Estimates for ideal, clean interfaces

Formula, Theory, Remark, Work of separation W_sep [J/m^2]
TaO2(100)/RbI(110) stack, ML-predicted r²SCAN+rVV10, this method failed a lab check: work of separation, 0.47